Estimated by a model fitted to DFT

baddeleyite-type HfO2, Na at an interstitial site and substitutional Ti on the Hf site side by side / ML-estimated HSE06 / neutral binding energy 2.52 eV
diamond, As_C-Sc_C pair / ML-HSE06 / binding energy of the +1 complex 0.44 eV
CuAu-I ordered InGaAs2, zirconium on the indium site beside sodium replacing a gallium atom, an ordered alloy / ML-predicted HSE06 / binding energy (positive if they attract) (Fermi level at mid-gap) 0.58 eV
SiO2 [P3221], Ga migration by the interstitial mechanism, α-quartz, charge +1 / surrogate r2SCAN / energy barrier for diffusion (excluding formation) 0.27 eV
rutile TiO2 [P42/mnm], S substituting for O and the V_O defect side by side / estimated HSE06 (remark: shallow levels aren't counted) / depth of the +2/0 level below the CBM 0.09 eV
beta-Ga2O3, S replacing an O atom next to substitutional Sc on the Ga sublattice / estimated HSE06 / binding energy (Fermi level at the conduction band's bottom) -0.31 eV
InGaZnO4 [P2/m], Re on Zn's site next to W on Zn's site, an ordered alloy / estimated HSE06 / binding energy for all-neutral constituents 0.35 eV
bixbyite In2O3 [Ia-3], nearest-neighbour configuration of interstitial O and Ca occupying one In site / ML-estimated HSE06 / binding energy (positive if they attract) (Ca_In(-1) + O_i(+2) → Ca_In–O_i(+1)) 1.68 eV